| formula | symmetry | functional | E_f [eV per atom] |
|---|---|---|---|
| ZnMn3O7 | P63, No. 173 | ML-DFT-r2SCAN | -1.88 |